Estimated by a model fitted to DFT

[surrogate r2SCAN+rVV10] TiTe2(0001)/BaF2(111) (remark: this method failed a lab check: work of separation): ideal work of separation (W_sep) = 0.22 J/m^2
[surrogate r2SCAN+rVV10] Rb2HgO2(001)/MoSe2(0001): ideal work of separation (W_sep) = 0.26 J/m^2
[surrogate r2SCAN+rVV10] Nb5Te4(100)/ZrSi(010): ideal work of separation (W_sep) = 0.89 J/m^2
[surrogate r2SCAN+rVV10] Pt(111)/RuAl2(101) (remark: this method failed a lab check: work of separation): ideal work of separation (W_sep) = 4.86 J/m^2
[surrogate r2SCAN+rVV10] CuSe2(001)/YAlO3(110) (remark: this method failed a lab check: work of separation): ideal work of separation (W_sep) = 0.6 J/m^2
[surrogate r2SCAN+rVV10] PdCoO2(01-12)/LiRhO2(10-14) (remark: this method failed a lab check: work of separation): ideal work of separation (W_sep) = 2.23 J/m^2
[surrogate r2SCAN+rVV10] SrMg(100)/AlTaO4(010) (remark: this method failed a lab check: work of separation): ideal work of separation (W_sep) = 1.25 J/m^2
[surrogate r2SCAN+rVV10] ThIr5(10-10)/ThRh3(110): ideal work of separation (W_sep) = 4.14 J/m^2
[surrogate r2SCAN+rVV10] Zr3Te(100)/Zr3O(10-11): ideal work of separation (W_sep) = 3.17 J/m^2
[surrogate r2SCAN+rVV10] Al(111)–β-YF3-structured YF3(010) interface (remark: this method failed a lab check: a work of adhesion's change between two substrates): separation work = 0.26 J/m^2
[surrogate r2SCAN+rVV10] ZrTe2(0001)/ZrSiO4(100) (remark: this method failed a lab check: work of separation): ideal work of separation (W_sep) = 0.28 J/m^2
[surrogate r2SCAN+rVV10] Cu(100)/NaH(100) (remark: this method failed a lab check: work of separation): ideal work of separation (W_sep) = 0.88 J/m^2